Learned estimates of DFT results for known or invented materials (not first-principles results)

[ML-r2SCAN+U shifted to the HSE06 gap] CaMg(SO₄)₂ (C2/m): birefringence value (Δn) at λ = 589 nm = 0.030
[ML-r2SCAN] TiAsO4 (Cm): mean LO phonon frequency ωLO = 78.5 meV
[ML-r2SCAN with spin–orbit coupling] BiMg₂O₂(PO₄) (Cmcm): coefficient α of the SOC-induced valence-band spin splitting = 0.0000 eV Å
[ML-r2SCAN+U] InHfO4 (Cm): frequency of the highest phonon mode = 897 1/cm
[ML-r2SCAN+rVV10] CuBOTe (I-4m2): maximum local magnetic moment = 0.251 μB
[ML-r2SCAN] Y₃RhAg₂In₃ (P3m1): total DOS at the Fermi energy = 0.65 per eV per atom
[ML-r2SCAN] Ti₈In₂Fe₅W₇ (P4/mnc): bandwidth of hyperbolic dispersion = 0.000 eV
[ML-r2SCAN] VNi₂S₄ (Fd-3m): spin polarization of the density of states at the Fermi level = 96 %
[ML-r2SCAN shifted to the HSE06 gap] Ba2InTaO6 (P4mm): Abbe number (νd) = 37.1
[ML-r2SCAN] ZrCo₄Zn₈ (C2): ε″(633 nm) = 21.0
[ML-r2SCAN] La4MnOS6 (Cm): vibrational Helmholtz energy A_vib at 1000 K = -391 meV atom⁻¹
[ML-r2SCAN] Sc₄AgBe₅ (P4/mmm) (remark: probably metallic, and in good metals electrons carry most of the heat): κL,min = 1.37 W/(m K)
[ML-PBEsol+U] SnFeTi2O6 (P1): k²_max (thickness-shear mode) = 9.4 %
[ML-r2SCAN] BaCuZnGa₂ (P4/mmm): shear wave velocity = 2.21 km/s
[ML-r2SCAN] Ca12TiGe3Pt2 (Cmmm): R at λ = 450 nm = 42.9 %
[ML-r2SCAN] Zr₆Ti₆GeP₂Au₃ (P2₁/m): modulus of elasticity = 179 GPa
[ML-r2SCAN] ReGe₂ (C2/m): λ × ρ0 = 36.3 ×10⁻¹⁶ Ω m²
[ML-r2SCAN] In₁₀Co₉Si₆Rh₆C₆ (P3m1): ρλ along the most favorable axis = 23.2 ×10⁻¹⁶ Ω m²
[ML-r2SCAN+rVV10] Rb₇Pd₃I₂Cl₁₁ (Ibam): energy offset of the second conduction band from the first = 0.31 eV
[ML-r2SCAN] MgV₄Ir₅ (P4/mmm): elastic stiffness constant C13 = 172 GPa
[ML-r2SCAN] Sn₇ZrO₁₆ (P1): highest LO phonon frequency at Γ = 763 1/cm
[ML-r2SCAN+U] FeSe2Ti3(PO4)6 (P1): elastic stiffness constant C11 = 100 GPa
[ML-r2SCAN] MgSrGe₂O₆ (C2/c): Debye temperature θD from the average phonon frequency = 739 K
[ML-r2SCAN+rVV10 shifted to the HSE06 gap] Si₆H₄Cl₂CoO₂ (Pnma): linear absorption coefficient (direct transitions, 589 nm) = 0.0 per μm
[ML-r2SCAN] Eu₅Y₃Al₉Os₆Pd₂ (R3m): spin polarization of the density of states at the Fermi level = 34 %
[ML-r2SCAN] Ag₂BeCl₄ (Pnma): estimated direct band gap deformation potential ∂Eg,dir/∂ln V = -0.92 eV
[ML-r2SCAN+U] Fe2AlP3O12 (P63/m), neutral O vacancy, O-rich: change in net magnetic moment = -0.01 μB
[ML-r2SCAN] Np₂Cr₂Hg₂RuO₁₅ (C2/c): energy of the lowest non-ferromagnetic order relative to the ferromagnetic state = -6 meV per magnetic atom
[ML-r2SCAN+U] Ba5CrO8 (C2/m), at 300 K: coherence contribution to lattice thermal conductivity in percent = 28.1
[ML-r2SCAN with HSE06 band edges] copper gallium oxide (CuGaO₂) (R-3m), substitutional N on the O site (remark: further charges may be stable): Ec − ε(+/0) = 2.58 eV
[ML-r2SCAN] YNiPdIn (F-43m): R at λ = 650 nm = 60.1 %
[ML-r2SCAN+rVV10] Al₂InFe₉Si₆ (Cmcm): maximum local magnetic moment = 2.05 μB